# Approximate values from a learned model (not first-principles results)

Task: estimate the ML-r2SCAN result for Sr$_2$CaS$_4$Bi$_3$ (P$\bar{4}$m2, no. 115).
Answer: predicted E$_g$ (with SOC) 0.0 eV

Q: What does ML-r2SCAN give for Y3Zr6Sc3Ir2Rh4 (C2/m)?
A: The D(E$_F$) is 0.9 per eV per atom.

Q: What does ML-r2SCAN give for Ba$_3$Hg$_6$Si$_4$TeO$_{20}$ (C2/m, no. 12)?
A: The pressure derivative of the band gap is 21 meV/GPa.

Q: What does ML-r2SCAN give for Ni$_5$Si$_3$ (Cmmm, no. 65)?
A: The second-order elastic constant C$_{66}$ is 92 GPa.

Q: What does ML-r2SCAN give for CaCo4Zn2 (I4/mmm)?
A: The plasmonic quality factor −ε$_1$/ε$_2$ at 633 nm is 0.2.

Task: estimate the ML-r2SCAN+rVV10 result for CoSn2S (R-3m).
Answer: minimum Drude plasma frequency over polarization directions 2.6 eV

Q: What does ML-r2SCAN give for Mg3Se2S (I-4m2) (at 300 K)?
A: The lattice thermal conductivity at a grain size of 100 nm is 8 W m-1 K-1.

Task: estimate the ML-r2SCAN result for La4Zn3In5 (Pm).
Answer: first (lowest) plasmon energy 12 eV

Task: estimate the ML-r2SCANh result for LiSrAgTe$_2$ (I$\bar{4}$m2, no. 119).
Answer: predicted E$_g$ (with SOC) 2.1 eV

Q: What does ML-r2SCAN give for Hf$_4$AgW$_2$ (Cmcm, no. 63)?
A: The magnetic moment is 0.00 μB per atom.

Task: estimate the ML-r2SCAN result for Ti3GeCN (P-3m1).
Answer: transverse acoustic velocity 4.9 km s⁻¹

Task: estimate the ML-r2SCAN+rVV10 result for FrTlCl$_2$ (R$\bar{3}$m, no. 166).
Answer: binding energy per atom relative to free atoms (SOC included) 2.9 eV/atom